Output of a DFT surrogate for materials that may not exist:

Task: estimate the ML-r²SCAN result for AlIn2AuSr (#107).
Answer: maximum ρλ over the transport axes 16 ×10⁻¹⁶ Ω m²

Task: estimate the ML-r2SCAN+rVV10 with HSE06 band edges result for P-3m1 ZrSe2(0001) on Fm-3m PbS(111).
Answer: conduction band lineup (ZrSe2 measured from PbS) -0.3 eV

Q: What does ML-r2SCAN+rVV10 give for Ni2LaCa3 (#12)?
A: The lowest Drude plasma frequency is 1.8 eV.

Task: estimate the ML-r²SCAN result for MgFe (#123).
Answer: vibrational Helmholtz free energy at 600 K -120 meV atom⁻¹

Task: estimate the ML-r²SCAN result for H3Ni4 (P-6m2).
Answer: magnetic polarization J 0.06 T

Q: What does ML-r²SCAN give for SnGa3Bi4Ca2 (#115)?
A: The optical reflectivity R at 450 nm is 61 %.

Q: What does ML-r²SCAN give for X1-gadolinium oxyorthosilicate?
A: The total intensity of the IR-active modes is 6402 km/mol.

Task: estimate the ML-r²SCAN result for RhYbHg3O6 (#167).
Answer: hole mass parallel to the c-axis 4 m_e